Surrogate-model predictions for real and hypothetical materials (not simulated directly)

| formula | symmetry | case | method | remark | result |
|---|---|---|---|---|---|
| La5MnTe4 | I4/mmm | - | ML-r2SCAN+rVV10 | - | estimated electronic band gap 0.00 eV |
| GaAl2N3 | Cm, monoclinic | Si atom occupying an Al lattice site | ML-DFT-HSE06 | further charges may be stable | (+/0) CTL above the VBM 4.68 eV |
| non-crystalline Hf23.9Al8.1Sc3.2O64.8 | - | - | ML-DFT-r2SCAN | a learned potential made the glass | low-frequency dielectric constant 17.1 |
| TiVZnC (11-20) | P63mc, hexagonal | - | ML-DFT-r2SCAN | - | γ_surf 2.17 J/m2 |
| bilayer of Mg2Tl2Se5 | - | - | ML-r2SCAN+rVV10 | this method failed a lab check | work of separation 0.284 J/m2 |
| K9ZnIn2Sb3Te13 | Pc | temperature: 300 | ML-r2SCAN+rVV10 | - | average lattice thermal conductivity κL at 300 K without isotope scattering (Boltzmann transport equation, r2SCAN) 0.319 W m-1 K-1 |
| non-crystalline Si21.4Pb6.5B4.7Ge3.6O63.7 | - | - | ML-r2SCAN with HSE06's shift | a learned potential made the glass; this method failed a lab check | estimated Tauc gap 5.13 eV |
| Cd4ZnSe5 | I-4, tetragonal | - | ML-DFT (LDA) | - | estimated electronic band gap 0.64 eV |
| TlBa2(OH)7 (10-1) | C2/c, monoclinic | from the bulk band edges | ML-DFT-r2SCAN | - | IP 5.50 eV |
| La (111) deposited on NaTaO3 (120) (orthorhombic perovskite type) | - | - | ML-r2SCAN+rVV10 with HSE06 band edges | - | electron Schottky barrier -0.13 eV |
| Mg3HgSe4 (001) | I-42m, tetragonal | from the bulk band edges | ML-DFT-HSE06 | - | IP 7.02 eV |
| HoPd2Ge2 (103) | I4/mmm, tetragonal | - | ML-DFT-r2SCAN | - | work function φ 4.28 eV |
| KLi(NH2)2 | P6222, hexagonal | - | ML-DFT-HSE06 | - | ε∞ 2.54 |
| Ba3ScN3 | Pnma, orthorhombic | - | ML-HSEsol | - | estimated electronic band gap 1.93 eV |
| Ba5V3O13 | P63/m | - | ML-r2SCAN+U | - | estimated electronic band gap 1.71 eV |
| VRh3 (100) contact to GaSb (111)B, lattice match 3 | - | - | ML-r2SCAN+rVV10 with HSE06 band edges | this method failed a lab check | electron Schottky barrier 0.62 eV |
| non-crystalline FeCN (atomic ratio Fe:C:N = 57:11:32, density 2.334 g/cm³) | - | - | ML-DFT-r2SCAN | a learned potential made the glass | low-frequency dielectric constant 14.2 |
| Cs4HfTe2PtO12 (-331) | P1, triclinic | - | ML-DFT-r2SCAN | - | γ_surf 0.57 J/m2 |
| Ba3Ga2As4 | Pnma, orthorhombic | - | ML-r2SCAN+rVV10 | without LO-TO splitting | ω_max(Γ) 249 cm⁻¹ |
| Sc(0001) on BiOCl(001) (matlockite structure) | - | - | ML-r2SCAN+rVV10 with HSE06 band edges | - | electron Schottky barrier 0.21 eV |
| Ta2C (0001) covered by Mo2B (101) | - | - | ML-r2SCAN+rVV10 | this method failed a lab check | work of separation 5.54 J/m2 |
| non-crystalline GaGeSe (atomic ratio Ga:Ge:Se = 5:7:88) | - | - | an ML model of a learned potential | - | mass per unit volume 4.10 g/cc |
| Ni3Sn2Se(AsO4)6 | P1 | - | ML-r2SCAN+U | - | CBM effective mass 0.67 mₑ |
| Se5AlP | P4/mmm | (113) surface | ML-DFT-r2SCAN | - | r²SCAN adsorption energy of S 0.13 eV |